# Approximate values from a learned model for possibly hypothetical materials (not simulated directly)

Calculations on Si5H14C10O4 (space group P-1, No. 2) with ML-r2SCAN, quasi-harmonic to first order yield a mean linear thermal expansion coefficient at room temperature from r2SCAN of 17.8 ×10⁻⁶ K⁻¹. Calculations on La4SiSbN (space group Cmcm, No. 63) with ML-r2SCAN, quasi-harmonic to first order yield a mean linear thermal expansion coefficient at room temperature from r2SCAN of 11.0 ×10⁻⁶ K⁻¹. Calculations on IrPSe (space group Pbca, No. 61) with ML-r2SCAN+rVV10, quasi-harmonic to first order yield a mean linear thermal expansion coefficient at room temperature from r2SCAN of 5.6 ×10⁻⁶ K⁻¹. Calculations on TiMnGaC (space group P6_3mc, No. 186) with ML-r2SCAN, quasi-harmonic to first order yield a mean linear thermal expansion coefficient at room temperature from r2SCAN of 9.1 ×10⁻⁶ K⁻¹.